Learned estimates of DFT results (not first-principles results):

With ML-DFT-r2SCAN, we obtain for the (010) Sm2TeSb surface [No. 63] a work function of 3.57 eV.
Calculations on the (213) surface of YGe2 [I41/amd] with ML-DFT-PBEsol yield a work function of 4.08 eV.
With ML-DFT-PBEsol, we obtain for the (110) Cs16InPb8Au7 surface [No. 99] a work function of 1.90 eV.
With ML-DFT-r2SCAN, we obtain for the (110) Ta3Mo3C surface [No. 123] a work function of 4.56 eV.
Calculations on the (001) Y2Zn7Ga surface [No. 115] with ML-DFT-r2SCAN yield a work function of 3.92 eV.
Calculations on the (100) MnRh6Zn5 surface [No. 65] with ML-DFT-r2SCAN yield a work function of 4.71 eV.
Calculations on the (110) surface of SrPrBr4 [C2/c] with ML-r2SCAN+rVV10 yield a work function of 2.91 eV.
Calculations on the (111) Sr3YS4 surface [No. 65] with ML-r2SCAN+rVV10 yield a work function of 2.09 eV.